Values estimated by a neural network (not calculations):

- EuPt2Sn2 (space group P4/nmm): ML-r2SCAN elastic modulus c13 99 GPa
- Pd4AgNi5 (space group P4/mmm): ML-r2SCAN interband part of Im ε(ω) at a photon energy of 5 eV 4.9
- Ba2ZrSe4 (space group I4/mmm): ML-r²SCAN+rVV10 predicted derivative of the smallest direct gap with respect to ln V 2.0 eV
- Na2MnRuO5 (space group Pnma): ML-r²SCAN+U ratio of bulk modulus to shear modulus 1.7
- Co4InSb12 (space group Im-3): ML-r2SCAN interband part of Im ε(ω) at a photon energy of 0.75 eV 19
- Sc5Sb4As (space group I4/mmm): ML-r2SCAN bulk modulus under hydrostatic loading 73 GPa
- Sr2ScPtO6 (space group Fm-3m): ML-r2SCAN interband part of Im ε(ω) at a photon energy of 2 eV 0.27
- Ba11Sr2Cu2Rh16Au4 (space group Cmce): ML-r2SCAN L* value 75